Estimates for ideal, clean interfaces

ML-predicted r²SCAN+rVV10 run on L12 NbRh3(110)/half-Heusler ThNiSn(110) (remark: this method failed a lab check: work of separation) finished: work of separation = 3.81 J m-2
ML-predicted r²SCAN+rVV10 run on Pm-3m NiAl(111) on Fm-3m Al(110) finished: work of separation = 3.62 J m-2
ML-predicted r²SCAN+rVV10 run on P42/mnm IrO2(100) on Fm-3m NiSi2(110) finished: work of separation = 3.14 J m-2
ML-predicted r²SCAN+rVV10 run on spinel MgSc2S4(110)/cubic antiperovskite K3AuO(110) finished: work of separation = 1.32 J m-2
ML-predicted r²SCAN+rVV10 run on I4/mmm Hf3Te2(001) on P42/mmc PtS(110) (remark: this method failed a lab check: work of separation) finished: work of separation = 0.64 J m-2
ML-predicted r²SCAN+rVV10 run on Cmcm YGe3(010) on C2/c ZrMo2O8(001) (remark: this method failed a lab check: work of separation) finished: work of separation = 2.83 J m-2
ML-predicted r²SCAN+rVV10 run on tetragonal Ir3Si(110)/tetragonal Cr5B3(001) finished: work of separation = 6.84 J m-2
ML-predicted r²SCAN+rVV10 run on monoclinic TaSe3(10-2)/orthorhombic CsS(101) (remark: this method failed a lab check: work of separation) finished: work of separation = 0.36 J m-2
ML-predicted r²SCAN+rVV10 run on tetragonal Sn(110)/rhombohedral Ni3S2(21-31) finished: work of separation = 1.07 J m-2
ML-predicted r²SCAN+rVV10 run on C15 LuIr2(100)/rhombohedral Bi2Te3(0001) (remark: this method failed a lab check: work of separation) finished: work of separation = 1.74 J m-2
ML-predicted r²SCAN+rVV10 run on orthorhombic Ru2Si(100)/orthorhombic ScGe2(010) finished: work of separation = 4.75 J m-2
ML-predicted r²SCAN+rVV10 run on cubic ZrC(100)/ilmenite-type CaSnO3(10-14) (remark: this method failed a lab check: work of separation) finished: work of separation = 1.5 J m-2
ML-predicted r²SCAN+rVV10 run on tetragonal MoO2(001)/tetragonal Co2B(110) finished: work of separation = 2.67 J m-2
ML-predicted r²SCAN+rVV10 run on orthorhombic Cu2SnTe3(010)/TiO2(101) (I4_1/amd) (remark: this method failed a lab check: work of separation) finished: work of separation = 0.27 J m-2
ML-predicted r²SCAN+rVV10 run on cubic Laves phase HfMo2(110)/hexagonal Nb2GaC(0001) finished: work of separation = 4.59 J m-2
ML-predicted r²SCAN+rVV10 run on cubic ScPd3(100)/cubic CdS(100) (remark: this method failed a lab check: work of separation) finished: work of separation = 2.49 J m-2
ML-predicted r²SCAN+rVV10 run on F-43m InSb(110) on P213 OsSi(110) finished: work of separation = 1.96 J m-2
ML-predicted r²SCAN+rVV10 run on Im-3m V(110) on Pnma ZrGe(010) finished: work of separation = 3.81 J m-2
ML-predicted r²SCAN+rVV10 run on hexagonal HfB2(10-11)/cubic YB12(111) finished: work of separation = 4.72 J m-2
ML-predicted r²SCAN+rVV10 run on trigonal PtS2(0001)/SiC(111)A (F-43m) finished: work of separation = 1.65 J m-2
ML-predicted r²SCAN+rVV10 run on tetragonal Sn(101)/TiO2(110) (P4_2/mnm) (remark: this method failed a lab check: work of separation) finished: work of separation = 0.71 J m-2
ML-predicted r²SCAN+rVV10 run on hexagonal Pt2Ge(11-21)/tetragonal Nb5Si3(101) finished: work of separation = 4.1 J m-2
ML-predicted r²SCAN+rVV10 run on B20 PdGa(110)/hexagonal TiSe(10-10) finished: work of separation = 1.5 J m-2
ML-predicted r²SCAN+rVV10 run on P4/nmm PrSF(001) on R-3m NaYS2(10-14) finished: work of separation = 1.09 J m-2
ML-predicted r²SCAN+rVV10 run on face-centered cubic Ag(110)/fcc Pt(110) finished: work of separation = 3.94 J m-2
ML-predicted r²SCAN+rVV10 run on α-Ga(001)/trigonal ZrSe2(0001) (remark: this method failed a lab check: work of separation) finished: work of separation = 0.51 J m-2
ML-predicted r²SCAN+rVV10 run on L10 MnPt(110)/monoclinic NdSe2(10-2) (remark: this method failed a lab check: work of separation) finished: work of separation = 2.01 J m-2
ML-predicted r²SCAN+rVV10 run on B2 TbMg(111)/hexagonal YB2(10-11) finished: work of separation = 2.25 J m-2
ML-predicted r²SCAN+rVV10 run on Sb(0001) on a W2C(101) (ζ-Fe2N type) substrate (remark: this method has passed no lab check, and failed one on pairs that react) finished: work of separation = 1.76 J m-2
ML-predicted r²SCAN+rVV10 run on Ru(0001) on a MgSiN2(100) (β-NaFeO2 type) substrate (remark: this method failed its lab check) finished: work of separation = 2.58 J m-2
ML-predicted r²SCAN+rVV10 run on cubic LaTe(100)/cubic NbN(100) finished: work of separation = 1.24 J m-2
ML-predicted r²SCAN+rVV10 run on R-3m Y2C(10-14) on Im-3m Li(110) finished: work of separation = 1.07 J m-2